Estimated by a model fitted to DFT

Within ML-predicted DFT (r2SCAN), interstitial Sn (Sn_i) diffusion in hexagonal WSe2 (P63/mmc) (bulk 2H, q = +2) is found to have a migration barrier of 1.47 eV.
Within surrogate DFT (r2SCAN), interstitial W (W_i) diffusion in cubic CdTe (F-43m) (zinc-blende, q = +1) is found to have a migration barrier of 0.81 eV.
Interstitial Pt (Pt_i) diffusion in hexagonal ZnO (P63mc) (wurtzite, q = +3) was studied in surrogate DFT (r2SCAN), where its migration barrier equals 1.16 eV.
Within ML-predicted DFT (r2SCAN), migration of the Cd_Ge–V_Ge pair in tetragonal GeO2 (P42/mnm) (rutile, q = -6) is found to have a migration barrier of 2.4 eV.
Interstitial K (K_i) diffusion in cubic InP (F-43m) (zinc-blende, q = +1) was studied in ML-estimated DFT (r2SCAN), where its migration barrier equals 1.19 eV.
Ni migration by the interstitial mechanism in SiGe (F-43m) (ordered zinc-blende, charge 0) was studied in ML-estimated DFT (r2SCAN), where its migration barrier equals 0.57 eV.
Au migration by the interstitial mechanism in TiO2 (I41/amd) (anatase, charge +2) was studied in ML-estimated DFT (r2SCAN), where its migration barrier equals 1.29 eV.
Within estimated DFT (r2SCAN), Sr migration by the vacancy mechanism in AlN (P63mc) (wurtzite, on Al's site, paired with a vacancy of Al, charge -4) is found to have a migration barrier of 2.97 eV.
Interstitial Ge (Ge_i) diffusion in cubic AlAs (F-43m) (zinc-blende, q = 0) was studied in ML-estimated DFT (r2SCAN), where its migration barrier equals 0.87 eV.
Migration of the Te_O–V_O pair in rhombohedral Al2O3 (R-3c) (corundum, q = +2) was studied in surrogate hybrid DFT (HSE06), where its migration barrier equals 3.92 eV.
Migration of the Se_O–V_O pair in cubic MgO (Fm-3m) (rock-salt, q = 0) was studied in ML-predicted DFT (r2SCAN), where its migration barrier equals 4.91 eV.
Interstitial Ge (Ge_i) diffusion in cubic BAs (F-43m) (zinc-blende, q = 0) was studied in estimated DFT (r2SCAN), where its migration barrier equals 1.38 eV.